Machine-learning estimates, not calculations

ML-predicted HSE06 run on wurtzite GaN, bromine replacing a nitrogen atom next to niobium replacing a gallium atom (remark: shallow levels aren't counted) finished: location of ε(+2/0) above the valence band edge = 2.86 eV
surrogate HSE06 run on Cu2O (Pn-3m), single Na interstitial adjacent to Zr occupying one Cu site (remark: shallow levels aren't counted) finished: location of ε(+1/0) above the valence band edge = 1.3 eV
ML-HSE06 run on monoclinic Ga2O3, complex of a Zr_Ga substitution and interstitial C (remark: shallow levels aren't counted) finished: ε(+3/+2) referenced to the valence band edge = 1.96 eV
ML-HSE06 run on zinc-blende GaP, C_i defect paired with Te on the P sublattice at nearest-neighbour distance (remark: shallow levels aren't counted) finished: ε(+1/0) referenced to the valence band edge = 1.03 eV
ML-HSE06 run on bulk 2H-MoS2, F_i defect as a nearest neighbour of the C_Mo substitutional defect (remark: shallow levels aren't counted) finished: E(-1/-2) − E_VBM = 1.03 eV
ML-estimated HSE06 run on wurtzite ZnO, nearest-neighbour pair of interstitial N and Li at an interstitial site (remark: shallow levels aren't counted) finished: transition level for +1/0 relative to the VBM = 1.04 eV
ML-HSE06 run on 4H-SiC, complex of F on the C sublattice and the Cr interstitial at nearest-neighbour separation (remark: shallow levels aren't counted) finished: E(+1/0) − E_VBM = 2.21 eV
ML-HSE06 run on argutite (GeO2), antimony on the germanium site beside a Ba_Ge substitution (remark: shallow levels aren't counted) finished: position of the 0/-1 level above the VBM = 1.34 eV
ML-estimated HSE06 run on wurtzite BeO, nearest-neighbor pair of an extra, interstitial sodium atom and a carbon atom at an interstitial site (remark: shallow levels aren't counted) finished: transition level above valence band (+2/+1) = 3.33 eV
estimated HSE06 run on HfZrO4 (Pc), first-neighbour pair formed by an extra Cr atom between lattice sites and the Mg-on-Zr substitution, an ordered alloy (remark: shallow levels aren't counted) finished: -2/-3 thermodynamic level (from VBM) = 5.23 eV
ML-HSE06 run on wurtzite AlN (P63mc), Cd_Al substitution paired with oxygen at a nitrogen site (remark: shallow levels aren't counted) finished: transition level above valence band (0/-2) = 5.52 eV
ML-estimated HSE06 run on monoclinic HfO2, first-neighbour pair formed by one Mo atom in place of a host Hf atom and the Al_Hf substitutional defect (remark: shallow levels aren't counted) finished: thermodynamic charge transition level (+1/0) from the valence band = 2.93 eV
surrogate HSE06 run on sapphire (Al2O3), single Be atom replacing Al in the first coordination shell of the Zn-on-Al substitution (remark: shallow levels aren't counted) finished: location of ε(+1/0) above the valence band edge = 0.76 eV
estimated HSE06 run on 2H-WSe2 (P63/mmc), P_Se-Sr_W pair (remark: shallow levels aren't counted) finished: location of ε(-1/-2) above the valence band edge = 1.15 eV
ML-HSE06 run on BN (F-43m), F on N's site next to Mg on B's site (remark: shallow levels aren't counted) finished: ε(0/-1) referenced to the valence band edge = 4.52 eV
ML-predicted HSE06 run on zinc-blende GaAs, extra, interstitial C atom beside S substituting for As (remark: shallow levels aren't counted) finished: thermodynamic +1/0 level above the valence band = 0.65 eV
ML-predicted HSE06 run on β-Si3N4 (P63/m), one Br atom in place of a host N atom adjacent to a single Hf atom replacing Si (remark: shallow levels aren't counted) finished: energy of the -1/-2 transition above the valence band top = 4.79 eV
ML-estimated HSE06 run on monoclinic ZrO2, N at a site normally held by O paired with a single Re atom replacing Zr at nearest-neighbour distance (remark: shallow levels aren't counted) finished: transition level above valence band (+8/+7) = 0.46 eV
surrogate HSE06 run on α-quartz SiO2, complex of As substituting for Si and an extra, interstitial Li atom (remark: shallow levels aren't counted) finished: +1/0 level, VBM-referenced = 2.85 eV
estimated HSE06 run on periclase (MgO), Zn_Mg substitution beside Ti replacing a Mg atom (remark: shallow levels aren't counted) finished: transition level above valence band (+3/+2) = 0.08 eV
ML-predicted HSE06 run on zinc-blende ZnSe (F-43m), vacant Se site paired with an extra, interstitial C atom (remark: shallow levels aren't counted) finished: position of the +2/+1 level above the VBM = 0.85 eV
ML-estimated HSE06 run on CaF2 (Fm-3m), Ga on Ca's site next to La on Ca's site (remark: shallow levels aren't counted) finished: transition level above valence band (0/-1) = 8.74 eV
ML-HSE06 run on anatase (TiO2), S_O-Cu_i pair (remark: shallow levels aren't counted) finished: position of the +5/+3 level above the VBM = 1.93 eV
ML-estimated HSE06 run on Si2N2O (Cmc21), Ga-on-Si substitution immediately neighbouring Zr substituting for Si (remark: shallow levels aren't counted) finished: E(-2/-3) − E_VBM = 6.37 eV